Estimated by a model fitted to DFT

According to surrogate r2SCAN+rVV10, Pm-3m Ti3InN(100) on Fm-3m Li2S(111) (remark: this method failed a lab check: work of separation) has a work of separation of 0.56 J/m^2.

At the surrogate r2SCAN+rVV10 level, cubic C(100) with an YGe<sub>3</sub>(010) overlayer (remark: this method failed a lab check: work of separation) shows a work of separation of 4.66 J/m^2.

According to surrogate r2SCAN+rVV10, GaSb(100) with a Ca<sub>4</sub>Al<sub>6</sub>O<sub>13</sub>(100) overlayer has a work of separation of 0.74 J/m^2.

According to surrogate r2SCAN+rVV10, Sr<sub>2</sub>NI(0001) with a Rh(111) overlayer (remark: this method failed a lab check: work of separation) has a work of separation of 0.51 J/m^2.

At the surrogate r2SCAN+rVV10 level, Fm-3m Na2Te(110) on P2/c ScTaO4(110) shows a work of separation of 0.75 J/m^2.

At the surrogate r2SCAN+rVV10 level, Ag(100) with a MoN(10-11) overlayer shows a work of separation of 2.02 J/m^2.

At the surrogate r2SCAN+rVV10 level, GaS(0001) with a ZrB<sub>2</sub>(10-11) overlayer (remark: this method failed a lab check: work of separation) shows a work of separation of 0.57 J/m^2.

According to surrogate r2SCAN+rVV10, RbGeI<sub>3</sub>(100) with a Ni<sub>3</sub>N(10-11) overlayer (remark: this method failed a lab check: work of separation) has a work of separation of 1.6 J/m^2.

According to surrogate r2SCAN+rVV10, CuInSe<sub>2</sub>(110) with an IrO<sub>2</sub>(101) overlayer (remark: this method failed a lab check: work of separation) has a work of separation of 1.08 J/m^2.

At the surrogate r2SCAN+rVV10 level, RbCl(100) with a V<sub>3</sub>Ge(100) overlayer (remark: this method failed a lab check: work of separation) shows a work of separation of 0.89 J/m^2.

At the surrogate r2SCAN+rVV10 level, Ca-terminated CaSnO<sub>3</sub>(010) with a Sc(0001) overlayer (remark: this method failed a lab check: a work of adhesion's change between two substrates) shows a work of separation of 1.9 J/m^2.

According to surrogate r2SCAN+rVV10, Immm K2PtS2(001) on Pa-3 MgTe2(100) has a work of separation of 0.34 J/m^2.

At the surrogate r2SCAN+rVV10 level, TaAs<sub>2</sub>(10-1) with a VNi<sub>3</sub>(001) overlayer shows a work of separation of 3.16 J/m^2.

According to surrogate r2SCAN+rVV10, R-3m MoB2(10-14) on Fd-3m LuIr2(100) has a work of separation of 3.55 J/m^2.

According to surrogate r2SCAN+rVV10, Pd<sub>3</sub>Sn(110) with a Ru(10-11) overlayer has a work of separation of 3.8 J/m^2.

According to surrogate r2SCAN+rVV10, HfN(100) with a TbTe(100) overlayer has a work of separation of 1.18 J/m^2.

According to surrogate r2SCAN+rVV10, Fm-3m CaO(100) on I4/mcm Ba3SiO5(110) has a work of separation of 0.89 J/m^2.

According to surrogate r2SCAN+rVV10, PdCoO<sub>2</sub>(01−12) with a Cu<sub>3</sub>Au(111) overlayer (remark: this method has passed no lab check, and failed one on pairs that react) has a work of separation of 1.95 J/m^2.

At the surrogate r2SCAN+rVV10 level, Pt<sub>2</sub>Si(112) with a NbRu(111) overlayer shows a work of separation of 4.12 J/m^2.

At the surrogate r2SCAN+rVV10 level, Fm-3m InTe(111) on Fd-3m LaNi2(111) shows a work of separation of 2.05 J/m^2.

At the surrogate r2SCAN+rVV10 level, Mo<sub>2</sub>N(100) with a Ru(10-10) overlayer shows a work of separation of 4.5 J/m^2.

At the surrogate r2SCAN+rVV10 level, BaWO<sub>4</sub>(001) with a Cu(111) overlayer (remark: this method failed a lab check: a work of adhesion's change between two substrates) shows a work of separation of 0.58 J/m^2.

According to surrogate r2SCAN+rVV10, YH<sub>2</sub>(111) with a CoPt(001) overlayer has a work of separation of 2.93 J/m^2.

At the surrogate r2SCAN+rVV10 level, CaS(100) with an Y<sub>2</sub>C<sub>3</sub>(110) overlayer (remark: this method failed a lab check: work of separation) shows a work of separation of 1.03 J/m^2.

According to surrogate r2SCAN+rVV10, Mg(0001) on PtCoO2(01−12) (delafossite structure) (remark: this method has passed no lab check, and failed one on pairs that react) has a work of separation of 2.65 J/m^2.

At the surrogate r2SCAN+rVV10 level, BAs(110) with a Nb(100) overlayer (remark: this method failed a lab check: work of separation) shows a work of separation of 3.15 J/m^2.

At the surrogate r2SCAN+rVV10 level, P63/mmc Er(10-11) on Pnma Ni3B(010) shows a work of separation of 4.38 J/m^2.

According to surrogate r2SCAN+rVV10, W<sub>2</sub>B(101) with a PtCoO<sub>2</sub>(01-12) overlayer has a work of separation of 3.41 J/m^2.

According to surrogate r2SCAN+rVV10, Pbcn V2C(010) on Pmmn CuTe(001) has a work of separation of 1.69 J/m^2.

At the surrogate r2SCAN+rVV10 level, P42/nmc HfO2(001) on Pnma SrCO3(101) shows a work of separation of 0.89 J/m^2.

At the surrogate r2SCAN+rVV10 level, Mo<sub>2</sub>GaC(10-12) with an Al(110) overlayer shows a work of separation of 2.85 J/m^2.

According to surrogate r2SCAN+rVV10, ScRh<sub>3</sub>(111) with a ZrN(100) overlayer has a work of separation of 2.92 J/m^2.